* AlPdTa2 (P4/mmm): ML-r2SCAN C33 264 GPa
* B2MgZn5 (I-42m): ML-r2SCAN C33 152 GPa
* H2KO4V (P2_12_12_1): ML-r2SCAN C33 47 GPa
* FeLi6Ti2 (P-62m): ML-r2SCAN C33 69 GPa